Y₂Si₂O₇(110) (C2/m)/CdSe(10-10) (P6₃mc) interface by ML-r2SCAN+rVV10 (remark: this method failed a lab check) -> ideal work of separation (W_sep) 0.54 J m⁻²
SrO(100) (Fm-3m)/Ca₂Ge(011) (Pnma) interface by ML-r2SCAN+rVV10 (remark: this method failed a lab check) -> ideal work of separation (W_sep) 0.76 J m⁻²